1. SrRhSn5 in P4/mmm: ML-r²SCAN formation enthalpy -0.35 eV/atom
2. VRhGa2 in P4/mmm, (111) surface: ML-r²SCAN E$_{surf}$ 1.46 J m⁻²
3. solid solution of fluorine in nickel at a temperature of 500 K: ML-r²SCAN grain-boundary segregation free energy ΔG$_{seg}$ -1.47 eV
4. junction between Ga$_{0.1875}$Al$_{0.8125}$Sb and Al$_{0.9375}$In$_{0.0625}$Sb, (001) orientation, at the in-plane lattice constant of InAs$_{0.9375}$Sb$_{0.0625}$: ML-HSE06 + SOC (remark: this method failed a lab check) hole barrier from Al$_{0.8125}$Ga$_{0.1875}$Sb into In$_{0.0625}$Al$_{0.9375}$Sb 0.03 eV
5. Bi2 Cl9 Rb3 in P$\bar{3}$m1, trigonal: ML-r2SCAN and r2SCAN+rVV10 ε$_{s}$ 10.2
6. junction between ZnS and GaSb$_{0.8125}$As$_{0.1875}$, (001) orientation, at the in-plane lattice constant of In$_{0.625}$Al$_{0.375}$As: ML-HSE06 + SOC (remark: this method failed a lab check) hole barrier from ZnS into GaAs$_{0.1875}$Sb$_{0.8125}$ -1.64 eV
7. CrNi5P in P4/mmm, (103) surface: ML-r²SCAN E$_{surf}$ 2.03 J m⁻²
8. melt-quenched amorphous Al$_{2}$O$_{3}$-SiO$_{2}$-Y$_{2}$O$_{3}$ (31.5 mol% Al$_{2}$O$_{3}$ and 22.3 mol% Y$_{2}$O$_{3}$, balance SiO$_{2}$): ML-HSE06 (remark: a learned potential made the glass) predicted E$_{g}$ including tail states 5.56 eV
9. Ca1 Se3 Zn2 in Cc, monoclinic, $\mathrm{V_{Zn}}$, in the growth limit that most favours this defect: ML-r2SCAN+rVV10 with HSE06 band edges (remark: further charges may be stable) ΔH$_{f}$ (E$_{F}$ = E$_{VBM}$ + E$_{g}$/2) 1.13 eV
10. Zn(0001) on SrO-ended SrTiO3(001) (cubic perovskite structure): ML-r2SCAN+rVV10 with HSE06 band edges electron Schottky barrier 0.80 eV
11. monolayer ZrSe2 on ZrTe2: ML-r2SCAN+rVV10 ideal work of separation (unrelaxed) 0.25 J m⁻²
12. melt-quenched amorphous Se$_{54}$S$_{17}$As$_{15}$Sb$_{14}$: ML-r2SCAN+D3 (remark: a learned potential made the glass) predicted electronic gap not counting tail states 1.42 eV